Learned estimates of DFT results for materials that may not exist (not calculations):

compound; symmetry; functional; remark; result
amorphous Si74Zr26 oxynitride with 44% N; -; ML-r2SCAN+rVV10; a learned potential made the glass; Young's modulus (Y) 137 GPa
Pu2C3-type La2C3; -; ML-r²SCAN; -; formation energy per atom -0.29 eV per atom
Hg5V3O12F; P-1; ML-r²SCAN; -; formation energy per atom -1.58 eV per atom
Nb4Mn4Si7; I4/mmm; ML-r²SCAN; without LO-TO splitting; highest-frequency Γ mode without LO–TO splitting 476 cm⁻¹
CdAlSbTe; Pmn2_1; ML-HSE06; without LO-TO splitting; highest-frequency Γ mode without LO–TO splitting 327 cm⁻¹
Al4Ga2Co9W3; Amm2; ML-GGA-PBEsol; -; bulk modulus K 226 GPa
SiO2–Y2O3–Al2O3 glass (81 mol% SiO2, 13.7 mol% Y2O3, 5.4 mol% Al2O3); -; ML-HSE06; a learned potential made the glass; predicted electronic band gap taking tail states into account 5.87 eV
SiO2–Al2O3–TiO2 glass (52.4 mol% SiO2, 19 mol% Al2O3, 28.6 mol% TiO2); -; ML-r²SCAN; a learned potential made the glass; predicted electronic band gap taking tail states into account 3.09 eV